Surrogate-model predictions

| formula | space group | case | method | remark | result |
|---|---|---|---|---|---|
| crystalline InGaZnO4, with Ga and Zn ordered in rows | - | interstitially diffusing Ar, q = 0 | ML-predicted r2SCAN | - | activation energy for migration 0.91 eV |
| MgO | Fm-3m | Co_i-Li_i complex | surrogate HSE06 | - | pair binding energy at total charge +1 0.18 eV |
| hexagonal La2O3 | P-3m1 | one C atom in place of a host La atom adjacent to a single C atom replacing O | estimated HSE06 | - | binding energy associated with C_La(-3) + C_O(-2) → C_La–C_O(-5) 1.45 eV |
| diamond-cubic Ge | - | Te_Ge-F_i complex | estimated HSE06 | - | binding energy in the neutral charge state 1.54 eV |
| rutile SnO2 | - | Mo interstitial [+6] | ML-r2SCAN | - | migration enthalpy 1.34 eV |
| wurtzite AlN | P63mc | As on N's site next to Zr on Al's site | ML-HSE06 | shallow levels aren't counted | depth of the +4/+3 level below the CBM 5.46 eV |
| bixbyite In2O3 | - | nearest-neighbour pair of H at an interstitial site and substitutional C on the In site | ML-HSE06 | - | binding energy (positive if they attract) (between neutral defects) 1.32 eV |
| ferroelectric orthorhombic HfO2 | - | In_Hf substitutional defect and substitutional As on the O site on neighbouring sites | ML-estimated HSE06 | shallow levels aren't counted | energy of the +2/0 transition above the valence band top 2.38 eV |
| α-quartz SiO2 | - | one Ga atom in place of a host Si atom in the first coordination shell of Sn on the Si sublattice | estimated HSE06 | shallow levels aren't counted | transition level below conduction band (0/-1) 6.2 eV |
| m-ZrO2 | - | Mg substituting for Zr adjacent to interstitial Mn | surrogate HSE06 | shallow levels aren't counted | thermodynamic -2/-3 level above the valence band 5.09 eV |
| wurtzite ZnO | - | first-neighbour pair formed by one Ag atom in place of a host Zn atom and one Fe atom in place of a host Zn atom | ML-HSE06 | - | binding energy (positive if they attract) (Ag_Zn(0) + Fe_Zn(+1) → Ag_Zn–Fe_Zn(+1)) 0.37 eV |
| BN | F-43m | Nb in interstitial configuration with charge 0, zinc-blende | surrogate r2SCAN | - | migration energy 1.79 eV |
| zinc-blende SiGe | - | complex of a H atom at an interstitial site and an extra, interstitial Mn atom, an ordered alloy | ML-predicted HSE06 | - | complex binding energy for total charge +1 1.58 eV |
| wurtzite GaN | - | +2 state of interstitial Cu | ML-estimated HSE06 | - | hopping barrier for long-range diffusion 0.83 eV |
| 4H-SiC | - | As-on-Si substitution with a single Au atom replacing Si as its nearest neighbour | ML-predicted HSE06 | - | fixed-charge binding energy for As_Si(+1) + Au_Si(-1) → As_Si–Au_Si(0) 0.59 eV |
| C | Fd-3m | magnesium atom occupying a carbon site paired with an extra, interstitial lithium atom | estimated HSE06 | shallow levels aren't counted | location of ε(0/-1) above the valence band edge 2.11 eV |
| Co | - | substitutional Fe on the Co sublattice diffusing with a Co vacancy, hcp | estimated r2SCAN | - | activation energy for migration 0.74 eV |
| Si | Fd-3m | Ga hopping via vacancies, diamond-cubic, on Si's site, paired with a vacancy of Si, charge +1 | ML-estimated r2SCAN | - | kinetic barrier to long-range diffusion 1.5 eV |
| fluorite CaF2 | - | Ta_Ca-K_i pair | surrogate HSE06 | shallow levels aren't counted | ε(+4/+3) − E_V 3.93 eV |
| alpha-SnO | P4/nmm | substitutional As on the Sn site immediately neighbouring substitutional S on the O site | ML-predicted HSE06 | - | pair binding energy at total charge +1 0.23 eV |
| alpha-Al2O3 | R-3c | one H atom in an interstitial position paired with an extra Cu atom between lattice sites at nearest-neighbour distance | surrogate HSE06 | - | binding energy for all-neutral constituents 4.07 eV |
| hafnon (HfSiO4) | - | substitutional Be on the Si site with one Mn atom in an interstitial position as its nearest neighbour | surrogate HSE06 | - | binding energy (positive if they attract) (Fermi level at mid-gap) 2.55 eV |
| ZrSiO4 | - | mobile interstitial S, q = +2, zircon-type | ML-predicted r2SCAN | - | hopping barrier for long-range diffusion 1.33 eV |
| beta-Ga2O3 | C2/m | W atom occupying a Ga site next to Zr substituting for Ga | ML-estimated HSE06 | - | binding energy (positive if they attract) (W_Ga(+2) + Zr_Ga(+1) → W_Ga–Zr_Ga(+3)) -0.65 eV |
| zinc-blende AsGa | - | defect pair of Fe on the Ga site and interstitial vanadium | ML-estimated HSE06 | shallow levels aren't counted | transition level above valence band (+2/+1) 0.12 eV |
| ZnSe | F-43m | vacancy-mediated C diffusion, zinc-blende, on Se's site, paired with a vacancy of Se, charge -2 | ML-estimated r2SCAN | - | migration barrier 2.37 eV |
| sinoite (Si2N2O) | - | As on O's site next to Sn on Si's site | ML-predicted HSE06 | shallow levels aren't counted | +1/0 charge-state transition energy above the VBM 1.26 eV |
| cubic gallium phosphide | - | O-for-P substitution next to an interstitial vanadium atom | ML-predicted HSE06 hybrid DFT | - | pair binding energy for E_F at the CBM (positive if bound) 1.11 eV |
| zinc-blende GaSb | - | vacancy on the antimony site paired with interstitial chromium | ML-HSE06 | - | binding energy for E_F pinned at the valence band's top 0.96 eV |
| zinc-blende CdTe | F-43m | nearest-neighbor pair of sulfur substituting for tellurium and iron in place of one cadmium atom | ML-estimated HSE06 | - | binding energy (Fermi level at mid-gap) 0.15 eV |
| In0.5Ga0.5As, with In and Ga in alternate (001) planes (the real alloy is mostly random) | - | interstitial Co immediately neighbouring a single Ga vacancy | ML-estimated HSE06 | shallow levels aren't counted | E_C − ε(0/-1) 0.48 eV |
| bulk 2H-WS2 | - | P substituting for W and Nb at a site normally held by W on neighbouring sites | surrogate HSE06 | shallow levels aren't counted | ε(-1/-2) above the valence band maximum 0.71 eV |